Estimates for ideal, clean interfaces

According to estimated r2SCAN+rVV10, a film of PrHg(110) [Pm3̄m] on La(0001) [P6₃/mmc] has a W_sep of 1.8 J/m^2.
According to estimated r2SCAN+rVV10, a film of Pt(110) [Fm3̄m] on Sr₂NI(101̄4) [R3̄m] (remark: this method failed a lab check: work of separation) has a W_sep of 2 J/m^2.
According to estimated r2SCAN+rVV10, a film of PtSi(100) [Pnma] on ZnGeAs₂(100) [I4̄2d] (remark: this method failed a lab check: work of separation) has a W_sep of 1.9 J/m^2.
At the estimated r2SCAN+rVV10 level, a film of GaAs(111)B [F4̄3m] on Na₂Se(111) [Fm3̄m] shows a W_sep of 0.7 J/m^2.